Machine-learning estimates, not calculations

Crystal	Method	Remark	Interfacial work of separation [J/m²]
film of Cr$_2$AlC(10-10) (P6$_3$/mmc) on PrMg$_2$(110) (Fd-3m)	ML-estimated r2SCAN+rVV10	-	2.26
film of Pd$_2$Ge(10-10) (P-62m) on NaI(110) (Fm-3m)	ML-estimated r2SCAN+rVV10	this method failed a lab check: work of separation	0.77
Y(0001)–B-terminated TiB$_2$(0001) interface	ML-estimated r2SCAN+rVV10	this method has passed no lab check, and failed one on pairs that react	5.16
film of SmRh(110) (Pm-3m) on CdSe(11-20) (P6$_3$mc)	ML-estimated r2SCAN+rVV10	this method failed a lab check: work of separation	1.48